Machine-learning estimates, not calculations

Calculations on tetragonal HgCdTe2(100) [zincblende (110)] on a cubic Cu3TaSe4(110) substrate with surrogate r2SCAN+rVV10 yield a work of separation of 0.53 J/m².
Calculations on Al(001) on a rock salt-structured TiC(110) substrate with surrogate r2SCAN+rVV10 (remark: this method has passed no lab check, and failed one on pairs that react) yield a work of separation of 3.73 J/m².
With surrogate r2SCAN+rVV10, we obtain for hexagonal Tm(10-10) on a monoclinic GdNbO4(110) substrate (remark: this method failed a lab check: work of separation) a work of separation of 2.07 J/m².
With surrogate r2SCAN+rVV10, we obtain for tetragonal TiAlN2(001) [rock salt (100)] on a hexagonal Mg(10-11) substrate a work of separation of 1.65 J/m².
With surrogate r2SCAN+rVV10, we obtain for Pm-3n Mo3Ge(100) on P-3m1 Ge2As2Te5(0001) (remark: this method failed a lab check: work of separation) a work of separation of 2.4 J/m².
With surrogate r2SCAN+rVV10, we obtain for I4/mcm Ta2Ni(110) on Fd-3m ZnGa2O4(100) (remark: this method failed a lab check: work of separation) a work of separation of 4.1 J/m².
With surrogate r2SCAN+rVV10, we obtain for R32 Ni3Se2(10-11) on Fm-3m LiF(100) (remark: this method failed a lab check: work of separation) a work of separation of 0.29 J/m².
Calculations on hexagonal close-packed Os(10-10) on a zinc-blende AgI(110) substrate with surrogate r2SCAN+rVV10 (remark: this method failed a lab check: work of separation) yield a work of separation of 1.58 J/m².
With surrogate r2SCAN+rVV10, we obtain for Fm-3m LiI(110) on Fm-3m SnF3(110) a work of separation of 0.34 J/m².
Calculations on bcc Cr(110) on a hexagonal LaGa2(10-11) substrate with surrogate r2SCAN+rVV10 yield a work of separation of 2.66 J/m².
With surrogate r2SCAN+rVV10, we obtain for cubic SnTe(100) on a cubic CdTe(100) substrate a work of separation of 0.53 J/m².
With surrogate r2SCAN+rVV10, we obtain for cubic V3Sn(100) on a hexagonal Ti(0001) substrate a work of separation of 4.23 J/m².
Calculations on NiAl(110) on a Pd-terminated delafossite-structured PdCoO2(0001) substrate with surrogate r2SCAN+rVV10 (remark: this method has passed no lab check, and failed one on pairs that react) yield a work of separation of 4.85 J/m².
Calculations on cubic CoAl(111) on a trigonal Co2AlSi2(01-11) substrate with surrogate r2SCAN+rVV10 yield a work of separation of 4.1 J/m².
Calculations on MAX-phase V2GaC(10-10) on an orthorhombic FeAl6(100) substrate with surrogate r2SCAN+rVV10 yield a work of separation of 1.92 J/m².
With surrogate r2SCAN+rVV10, we obtain for P-43n Ag3PO4(100) on R-3 Ba2BiSbO6(01-12) a work of separation of 1.29 J/m².